A fitted model's guesses for possibly hypothetical materials (not calculations)

ML-r2SCAN meta-GGA predicts that the (110) facet of magnesium tin nitride (Pmc2_1) has an ionization potential of 5.11 eV.
ML-r2SCAN+rVV10 predicts that the (110) surface of Cd2AsAt (Pna21) has an ionization potential of 5.30 eV.
ML-r2SCAN+rVV10 predicts that the (010) facet of Li2CdSnSe2S2 (Pc) has an ionization potential of 6.27 eV.
ML-r2SCAN meta-GGA gives the (100) facet of Al2Si2O7 (Pnma) an ionization potential of 8.46 eV.
ML-r2SCAN+rVV10 gives the (001) facet of Cs2MgP2S6 (P2_1/c) an ionization potential of 4.80 eV.
ML-r2SCAN meta-GGA predicts that the (103) facet of Ba(IO3)2·H2O (P-1) has an ionization potential of 6.72 eV.
ML-r2SCAN meta-GGA predicts that the (001) surface of AgHg2GaSeCl3 (P-1) has an ionization potential of 6.27 eV.
ML-r2SCAN meta-GGA predicts that the (001) facet of Sr3Li4Sn2B2N8 (C2/m) has an ionization potential of 3.24 eV.